Estimated by a model fitted to DFT

At the estimated r2SCAN+rVV10 level, I4/m Nb5Te4(100) on I4/mmm Ca4Bi2O(001) (remark: this method failed a lab check: work of separation) shows a work of separation of 0.2 J/m².

According to estimated r2SCAN+rVV10, CuRhO2 (10-14) [R-3m] covered by HoTl (110) [Pm-3m] (remark: this method failed a lab check: work of separation) has a work of separation of 3.6 J/m².

At the estimated r2SCAN+rVV10 level, Pm-3m SmRh(111) on Fm-3m Mg2Sn(111) (remark: this method failed a lab check: work of separation) shows a work of separation of 2.4 J/m².

According to estimated r2SCAN+rVV10, P42/mnm IrO2(110) on Fm-3m Ac(100) has a work of separation of 4.4 J/m².

According to estimated r2SCAN+rVV10, Mo(110) on Ga2O3(11−20) (corundum structure) (remark: this method failed a lab check: a work of adhesion's change between two substrates) has a work of separation of 2.8 J/m².

According to estimated r2SCAN+rVV10, PaAs (100) [Fm-3m] covered by Cu (110) [Fm-3m] has a work of separation of 2.2 J/m².

At the estimated r2SCAN+rVV10 level, ZrSi2 (001) [Cmcm] covered by Pd4S (110) [P-42_1c] shows a work of separation of 4.2 J/m².

At the estimated r2SCAN+rVV10 level, Al2O3 (100) [C2/m] covered by Cu2CdSnS4 (001) [I-42m] shows a work of separation of 0.4 J/m².

At the estimated r2SCAN+rVV10 level, Li2CeP2 (0001) [P-3m1] covered by CrO2 (110) [P4_2/mnm] (remark: this method failed a lab check: work of separation) shows a work of separation of 1.3 J/m².

According to estimated r2SCAN+rVV10, TlCl (110) [Pm-3m] covered by Ti2O (0001) [P-3m1] (remark: this method failed a lab check: work of separation) has a work of separation of 1.7 J/m².

At the estimated r2SCAN+rVV10 level, C (110) [Fd-3m] covered by Ni3Ge (110) [Pm-3m] (remark: this method failed a lab check: work of separation) shows a work of separation of 5.1 J/m².

According to estimated r2SCAN+rVV10, Zn2V2O7 (021) [C2/m] covered by Cu2SnS3 (010) [Cc] has a work of separation of 0.9 J/m².

At the estimated r2SCAN+rVV10 level, an Al3Sc (111) coating on ZrO2-terminated BaZrO3 (001) (remark: this method failed a lab check: a work of adhesion's change between two substrates) shows a work of separation of 1.1 J/m².

According to estimated r2SCAN+rVV10, R-3m CuAlO2(11-20) on P213 RuSi(100) has a work of separation of 1.4 J/m².

According to estimated r2SCAN+rVV10, CoGe2 (111) [Cmce] covered by ScSi (010) [Cmcm] has a work of separation of 2.2 J/m².

At the estimated r2SCAN+rVV10 level, LiRhO2 (0001) [R-3m] covered by TaN (100) [Fm-3m] (remark: this method failed a lab check: work of separation) shows a work of separation of 0.9 J/m².

At the estimated r2SCAN+rVV10 level, KMgH3 (110) [Pm-3m] covered by NbRu (101) [P4/mmm] (remark: this method failed a lab check: work of separation) shows a work of separation of 1.9 J/m².

According to estimated r2SCAN+rVV10, Zr2Ni (101) [I4/mcm] covered by Ta2N (10-10) [P-31m] has a work of separation of 4.4 J/m².

According to estimated r2SCAN+rVV10, Pm-3m FeRh(110) on Fd-3m ScNi2(110) has a work of separation of 4.1 J/m².

According to estimated r2SCAN+rVV10, P63/mmc Ti2AlN(0001) on Pm-3m TmMg(100) has a work of separation of 3.1 J/m².

At the estimated r2SCAN+rVV10 level, GeSe (100) [Pnma] covered by BeO (10-10) [P6_3mc] shows a work of separation of 0.4 J/m².

According to estimated r2SCAN+rVV10, K2S3 (010) [Cmc2_1] covered by SrAg5 (11-21) [P6/mmm] (remark: this method failed a lab check: work of separation) has a work of separation of 1.3 J/m².

At the estimated r2SCAN+rVV10 level, Gd2Sn2O7 (110) [Fd-3m] covered by Lu2Sn2O7 (110) [Fd-3m] shows a work of separation of 3 J/m².

According to estimated r2SCAN+rVV10, Pt2Si (100) [I4/mmm] covered by TaNi2 (001) [I4/mmm] has a work of separation of 3.9 J/m².